Output of a DFT surrogate for known or invented materials

We ran ML-r2SCAN meta-GGA on Ga2MnRhLa (space group I-4m2) and found that its interband ε2 (1.5 eV) is 24.